ML-r2SCAN predicts that one beryllium and one silicon atom with their lattice sites swapped in chalcopyrite BeSiP2 (charge: 0) has a swap energy ΔE_swap for two nearby atoms of 1.1 eV.
ML-r2SCAN predicts that amorphous Zn42Ga31In27 oxide (remark: a learned potential made the glass) has a low-frequency dielectric constant of 13.
ML-r²SCAN+rVV10 predicts that B48C14N32H6 glass (density 2.965 g/cm³) (remark: a learned potential made the glass) has a formation energy of -0.4 eV/atom.
ML-r²SCAN+rVV10 with HSE06 band edges predicts that I4/mmm ZrH2(112) on I-42m Cu2ZnGeSe4(001) (remark: this method failed a lab check) has an E_c − E_F at the interface of 0.2 eV.